compound & symmetry & method & polaron binding energy for electrons [meV] \\
\hline
YWN3 & P21/c & ML-DFT-r2SCAN & 95 \\
Cs$_2$ZnTeSe$_3$ & P1 & ML-r2SCAN+rVV10 and r2SCAN & 50 \\
CrGaBiO$_6$ & P4$_2$nm & ML-DFT-r2SCAN & 168 \\
Ru$_3$Sr$_2$O$_{12}$ & C2/c & ML-DFT-r2SCAN & 166 \\
TiMnRhGe & F-43m & ML-DFT-r2SCAN & 12 \\
palladium disulfide & P-3m1 & ML-r2SCAN+rVV10 and r2SCAN & 0 \\
dipotassium diselenide & P-62m & ML-r2SCAN+rVV10 and r2SCAN & 49 \\
silver diphosphide & P2$_1$/c & ML-r2SCAN+rVV10 and r2SCAN & 0 \\